Surrogate-model predictions

compound & method & separation work [J/m^2] \\
\hline
R-3m CaCN2(01-12) on Cmcm KCuO2(110) & estimated r²SCAN+rVV10 & 0.42 \\
TiGe2(010) on an Ag(111) substrate & estimated r²SCAN+rVV10 & 1.96 \\
Li(110) on a V3B2(201) substrate & estimated r²SCAN+rVV10 & 2.17 \\
TiSi(210) on a Re(0001) substrate & estimated r²SCAN+rVV10 & 4.4 \\